# Predictions of a model fitted to DFT for possibly hypothetical materials (not calculations)

When the (01-12) surface of Tl2BiInO4 (R-3m) is calculated with ML-DFT (r2SCAN), the ionization potential (IP) is 4.62 eV.
When the (01-14) MgB2C2 surface (No. 164) is calculated with ML-DFT (r2SCAN), the ionization potential (IP) is 3.93 eV.
When the (110) ZnNiO2 surface (No. 123) is calculated with ML-DFT (r2SCAN), the ionization potential (IP) is 4.67 eV.
When the (001) Ag3PSe4 surface (No. 121) is calculated with ML-DFT (r2SCAN), the ionization potential (IP) is 5.30 eV.